Machine-learning estimates, not calculations

With surrogate r²SCAN+rVV10, we obtain for a P4/nmm LaSF (001)/Fm-3m PbS (100) stack a W_sep of 1.1 J/m2.
Calculations on P63/mmc Ti2InN(0001) on P6/mmm YSi2(11-20) with surrogate r²SCAN+rVV10 yield a W_sep of 3.3 J/m2.
With surrogate r²SCAN+rVV10, we obtain for P-3m1 SrZn2P2(0001) on Fm-3m LiCl(100) a W_sep of 0.5 J/m2.
Calculations on a Fddd TiSi2 (010)/Fm-3m HoAs (100) stack with surrogate r²SCAN+rVV10 yield a W_sep of 1.5 J/m2.
Calculations on an I-4 ZnIn2Te4 (001)/Fm-3m CsH (100) stack with surrogate r²SCAN+rVV10 yield a W_sep of 0.6 J/m2.
Calculations on a P21/m TaS3 (10-1)/Pm-3m CoAl (110) stack with surrogate r²SCAN+rVV10 yield a W_sep of 1.2 J/m2.
Calculations on Pt (111) on top of YAlO3 (010) (orthorhombic perovskite structure) with surrogate r²SCAN+rVV10 (remark: this method failed a lab check: a work of adhesion's change between two substrates) yield a W_sep of 2 J/m2.
With surrogate r²SCAN+rVV10, we obtain for Fm-3m Co(111) on R-3m RbLaO2(10-14) (remark: this method failed a lab check: work of separation) a W_sep of 0.8 J/m2.
With surrogate r²SCAN+rVV10, we obtain for a P63/mmc Be (10-11)/I-42d MgGeAs2 (110) stack (remark: this method failed a lab check: work of separation) a W_sep of 1.5 J/m2.
With surrogate r²SCAN+rVV10, we obtain for an I4/mmm In (101)/P6/mmm YbSi2 (11-20) stack a W_sep of 1.1 J/m2.
With surrogate r²SCAN+rVV10, we obtain for a Cmce Ga (100)/P3121 BeF2 (10-10) stack (remark: this method failed a lab check: work of separation) a W_sep of 0.4 J/m2.
With surrogate r²SCAN+rVV10, we obtain for an Im-3m K (110)/P63/mmc Ru (10-10) stack a W_sep of 1.4 J/m2.
Calculations on a Pm-3m LaZn (110)/Immm CsS (010) stack with surrogate r²SCAN+rVV10 (remark: this method failed a lab check: work of separation) yield a W_sep of 1.1 J/m2.
With surrogate r²SCAN+rVV10, we obtain for an Im-3m Na (100)/I41md NbP (001) stack a W_sep of 1.3 J/m2.
Calculations on a Fm-3m Cu (110)/P-3m1 SrZn2As2 (0001) stack with surrogate r²SCAN+rVV10 (remark: this method failed a lab check: work of separation) yield a W_sep of 2.2 J/m2.
With surrogate r²SCAN+rVV10, we obtain for a F-43m CdTe (110)/P63/mmc BaAgSb (10-10) stack a W_sep of 0.7 J/m2.
With surrogate r²SCAN+rVV10, we obtain for Pm-3m HfRu(111) on Pm-3m SrMg(111) a W_sep of 3 J/m2.
With surrogate r²SCAN+rVV10, we obtain for a Pm-3m LaCd (110)/Fm-3m RaF2 (111) stack (remark: this method failed a lab check: work of separation) a W_sep of 0.8 J/m2.
Calculations on an I4/mmm HfH2 (112)/Fm-3m CaF2 (111) stack with surrogate r²SCAN+rVV10 (remark: this method failed a lab check: work of separation) yield a W_sep of 1.1 J/m2.
With surrogate r²SCAN+rVV10, we obtain for an Im-3m Mo (111)/Pm-3m SrTiO3 (100) stack (remark: this method failed a lab check: work of separation) a W_sep of 2.3 J/m2.
With surrogate r²SCAN+rVV10, we obtain for a Pm-3m TmMg (100)/Pa-3 FeS2 (100) stack (remark: this method failed a lab check: work of separation) a W_sep of 4.1 J/m2.
Calculations on a Fm-3m Au (110)/R3m BaTiO3 (11-20) stack with surrogate r²SCAN+rVV10 (remark: this method failed a lab check: work of separation) yield a W_sep of 0.9 J/m2.
With surrogate r²SCAN+rVV10, we obtain for a P63/mmc Ti (0001)/C2/m NbAs2 (10-1) stack a W_sep of 4 J/m2.
Calculations on a Pmmn Cu3Al (100)/Ibam SiS2 (110) stack with surrogate r²SCAN+rVV10 (remark: this method failed a lab check: work of separation) yield a W_sep of 0.3 J/m2.